Machine-learning estimates, not calculations

surrogate r2SCAN+rVV10 run on P21/c Co2Al9(001) on I41/amd Mo2N(001) finished: work of separation W_sep = 3.73 J/m2
surrogate r2SCAN+rVV10 run on Nb₃B₄ (001) deposited on YF₃ (010) (remark: this method failed a lab check: work of separation) finished: work of separation W_sep = 0.9 J/m2
surrogate r2SCAN+rVV10 run on R-3m LiPb(10-11) on R-3m Y2C(10-14) finished: work of separation W_sep = 2.03 J/m2
surrogate r2SCAN+rVV10 run on Co₂FeAl (100) deposited on LiC (101) (remark: this method failed a lab check: work of separation) finished: work of separation W_sep = 2.35 J/m2
surrogate r2SCAN+rVV10 run on Pnma SrCaSn(100) on R-3m B(01-12) finished: work of separation W_sep = 2.06 J/m2
surrogate r2SCAN+rVV10 run on P63/mmc MnSb(10-10) on P2/c MgWO4(110) (remark: this method failed a lab check: work of separation) finished: work of separation W_sep = 0.57 J/m2
surrogate r2SCAN+rVV10 run on I4/mcm TiSb2(110) on P-3m1 Er2O2Se(01-11) (remark: this method failed a lab check: work of separation) finished: work of separation W_sep = 0.88 J/m2
surrogate r2SCAN+rVV10 run on NaF (100) deposited on SiC₂N₄ (110) finished: work of separation W_sep = 0.14 J/m2